hexagonal BN(0001) with a hexagonal CaIn2P2(0001) overlayer / ML-r2SCAN+rVV10 with HSE06 band edges / valence band discontinuity ΔEv (positive if higher in the film): 2.8 eV
interface of PbSnO3 with BaSn0.25Ti0.75O3 on a (001) SrZr0.5Sn0.5O3 substrate / an ML model of a dielectric-dependent hybrid + spin-orbit coupling (remark: this method failed a lab check) / conduction band discontinuity ΔEc (positive if higher in the second layer): -0.1 eV
Mg5Sc5C5I2Br3 in Pmn21 / ML-hybrid DFT (HSE06) / electronic contribution to the dielectric constant: 6.9
P212121 GeF2(101) on Pna21 MgSiN2(100) / ML-r2SCAN+rVV10 (remark: this method failed a lab check) / work of separation per unit area: 1.9 J/m2